Calculated results with some random noise added

{"formula": "HfZrO4", "sg": "Pc", "case": "Sc_Hf-V_O pair, an ordered alloy", "xc": "approximate HSE06", "depth of the +2/+1 level below the CBM [eV]": 4.74}
{"formula": "α-Al2O3", "case": "C_O-Cu_i pair", "xc": "approximate HSE06", "remark": "the host may rearrange around C_O–Cu_i(-3); a level of C_O–Cu_i may be missing", "transition level below conduction band (-1/-3) [eV]": 0.24}
{"formula": "ferroelectric orthorhombic HfO2", "case": "nearest-neighbor pair of substitutional nitrogen on the oxygen sublattice and a N_O substitution", "xc": "approximate HSE06", "charge transition level (+1/-2) below the conduction band minimum [eV]": 3.26}
{"formula": "h-BN", "sg": "P63/mmc", "case": "B_N-B_N pair", "xc": "approximate HSE06", "-1/-2 thermodynamic level below the CBM [eV]": 0.72}
{"formula": "monoclinic ZrO2", "case": "Mg in place of one Zr atom paired with Si on the Zr site", "xc": "approximate HSE06", "remark": "some electrons of Mg_Zr–Si_Zr(-3) may be the host's own", "-2/-3 transition level relative to the CBM (downward) [eV]": 0.14}
{"formula": "wurtzite AlN", "case": "first-neighbour pair formed by substitutional Zr on the Al site and a vacant Al site", "xc": "approximate HSE06", "-1/-2 transition level relative to the CBM (downward) [eV]": 3.19}